Surrogate-model predictions

estimated r²SCAN+rVV10 predicts that P63/mmc GaSe(0001) on P63/m Si3N4(0001) has a work of separation of 0.45 J/m². estimated r²SCAN+rVV10 predicts that P-31c Ti6O(0001) on P-3m1 Ni2In3(0001) has a work of separation of 3.15 J/m². estimated r²SCAN+rVV10 gives a trigonal Zr₅Te₆(101̄0)/face-centered cubic Rh(111) junction a work of separation of 3.01 J/m². estimated r²SCAN+rVV10 gives a tetragonal MoSi₂(001)/hexagonal Pt₂Ge(101̄0) junction a work of separation of 3.62 J/m². estimated r²SCAN+rVV10 gives Pca21 HfO2(110) on R-3m BaGeF6(01-12) a work of separation of 1.71 J/m². estimated r²SCAN+rVV10 predicts that Pm-3m SrHg(110) on F-43m AlSb(110) (remark: this method failed a lab check: work of separation) has a work of separation of 1.25 J/m². estimated r²SCAN+rVV10 predicts that a hexagonal Mg(0001)/β-Ta₂N(112̄1̄) junction has a work of separation of 2.55 J/m². estimated r²SCAN+rVV10 predicts that a CsCl-type YAg(100)/tetragonal Mn₂Au(001) junction has a work of separation of 2.81 J/m². estimated r²SCAN+rVV10 predicts that a cubic HoTl(111)/monoclinic TaSb₂(101̄) junction has a work of separation of 2 J/m². estimated r²SCAN+rVV10 gives I4/mmm In(001) on I4/mmm VNi3(001) a work of separation of 2.72 J/m². estimated r²SCAN+rVV10 predicts that Pm-3n Nb3Au(110) on C2/c SrAl4O7(001) (remark: this method failed a lab check: work of separation) has a work of separation of 2.34 J/m². estimated r²SCAN+rVV10 gives a body-centered cubic W(100)/orthorhombic BaAg₂(011) junction a work of separation of 2.3 J/m². estimated r²SCAN+rVV10 gives C2/m TaTe2(20-1) on P-3m1 Tm2O2S(0001) (remark: this method failed a lab check: work of separation) a work of separation of 0.45 J/m². estimated r²SCAN+rVV10 predicts that a tetragonal Nb₃Si(110)/tetragonal Ta₅Ge₃(110) junction has a work of separation of 4.97 J/m². estimated r²SCAN+rVV10 predicts that a tetragonal Ba₂Nb₅O₉(001)/rhombohedral LiRhO₂(101̄4) junction (remark: this method failed a lab check: work of separation) has a work of separation of 2.12 J/m². estimated r²SCAN+rVV10 gives the La(001)–NiSi₂(111) interface (remark: this method has passed no lab check, and failed one on pairs that react) a work of separation of 2.95 J/m². estimated r²SCAN+rVV10 gives an orthorhombic SrSn(111)/CsCl-type VTc(100) junction a work of separation of 2.6 J/m². estimated r²SCAN+rVV10 predicts that a hexagonal YCu₅(0001)/rhombohedral InF₃(011̄2) junction (remark: this method failed a lab check: work of separation) has a work of separation of 1.91 J/m². estimated r²SCAN+rVV10 gives Fm-3m Ca(110) on P6/mmm YGa2(11-20) a work of separation of 1.86 J/m². estimated r²SCAN+rVV10 predicts that a tetragonal TiAl₃(112)/pyroxene-type BiGaO₃(010) junction (remark: this method failed a lab check: work of separation) has a work of separation of 0.64 J/m². estimated r²SCAN+rVV10 gives a cubic InSb(100)/B1 MgO(100) junction a work of separation of 0.42 J/m². estimated r²SCAN+rVV10 gives Zr(0001) on Al-ended AlB2(0001) (aluminium diboride structure) (remark: this method has passed no lab check, and failed one on pairs that react) a work of separation of 3.77 J/m². estimated r²SCAN+rVV10 predicts that a trigonal TiTe₂(0001)/tetragonal Hf₂Si(101) junction has a work of separation of 1.41 J/m². estimated r²SCAN+rVV10 gives a cubic K₂PtCl₆(111)/rhombohedral InSe(0001) junction a work of separation of 0.24 J/m². estimated r²SCAN+rVV10 gives a β-Co(111)/face-centered cubic Pb(100) junction a work of separation of 2.13 J/m². estimated r²SCAN+rVV10 predicts that a hexagonal TaB₂(101̄1)/cubic HoTl(110) junction has a work of separation of 2.47 J/m². estimated r²SCAN+rVV10 gives Pmmn TaNi3(001) on Pm-3m TiRu(110) a work of separation of 4.76 J/m². estimated r²SCAN+rVV10 predicts that P-3m1 CaMg2Bi2(0001) on Fd-3m Ge(111) has a work of separation of 1.21 J/m². estimated r²SCAN+rVV10 predicts that a CrSi2-type TaGe₂(101̄0)/orthorhombic CaCl₂(100) junction (remark: this method failed a lab check: work of separation) has a work of separation of 0.78 J/m². estimated r²SCAN+rVV10 predicts that a NaCl-type NaI(100)/α-CaF₂(111) junction has a work of separation of 0.24 J/m². estimated r²SCAN+rVV10 predicts that P63/mmc NiSb(0001) on P-3m1 ZrTe2(0001) has a work of separation of 1.97 J/m². estimated r²SCAN+rVV10 gives P6/mmm SrAg5(0001) on Pnnm PtGe2(010) a work of separation of 1.83 J/m².